## Y2O2Te (I4/mmm, No. 139), Zr on the Y site (Zr_Y), in the growth that favours it most
ML-r2SCAN with HSE06 band edges results
remark: further charges may be stable
ΔH_f (E_F = E_VBM + E_g/2): -0.27 eV

## Si(110) covered by ZrPd3, with Mg segregation
ML-r2SCAN with HSE06 band edges results
remark: this method failed a lab check
n-SBH: 0.52 eV

## Hf12O23 (Cm, No. 8), native O interstitial (O_i)
ML-HSE06 results
remark: further charges may be stable
donor level (+1/0) above E_v: 0.29 eV

## Au2PbCaRb2O2 (P1, No. 1)
ML-r2SCAN, over all directions results
m_e*: 0.56 mₑ

## Tl2WO6 (P321), neutral O vacancy, O-rich
ML-r2SCAN results
defect formation enthalpy ΔH_f: 1.82 eV

## amorphous Sb63B26P11 oxide
ML-r2SCAN with HSE06's shift results
remark: a learned potential made the glass; this method failed a lab check
predicted optical band gap (Tauc): 3.64 eV

## film of orthorhombic Gd3NbO7(010) on cubic Ge(100), coincidence cell 2
ML-r2SCAN+rVV10 with HSE06 band edges results
remark: 4f levels left out
band offset VBM(Gd3NbO7) − VBM(Ge): -2.80 eV

## TlCuGaF6 (P321)
ML-r2SCAN+U results
hole effective mass: 12.0 mₑ

## Mo(110) on polar orthorhombic hafnia-type ZrO2(110)
ML-r2SCAN+rVV10 with HSE06 band edges results
n-SBH: 1.60 eV

## single-layer PdS2 in contact with Ca2N
ML-r2SCAN+rVV10 results
unrelaxed W_sep: 2.25 J m⁻²

## Mn5Si3-type Y5Si3(10-10) with a tetragonal Zr2Ni(110) overlayer
ML-r2SCAN+rVV10 results
remark: this method failed a lab check
interfacial work of separation: 3.27 J m⁻²

## In2MoO10Te2 (P21/c, No. 14), Sn on the In site (Sn_In)
ML-DD-RSH-CAM results
remark: further charges may be stable
acceptor level (0/−1) above E_v: 4.19 eV

## bilayer PdAsS
ML-r2SCAN+rVV10 results
remark: this method failed a lab check
work of adhesion: 0.458 J m⁻²

## Ga (Fm-3m), dilute As solute
ML-r2SCAN results
solution enthalpy referenced to the pure solute element: 0.55 eV

## W3Ca3N5 (P-1, No. 2)
ML-r2SCAN results
Drude plasma frequency: 1.70 eV

## amorphous B0.6Nb0.4O1.9/single-layer MoSe2 stack
ML-r2SCAN with hybrid band edges results
remark: a learned potential made the glass; this method failed a lab check
CBO (barrier for electrons): 0.41 eV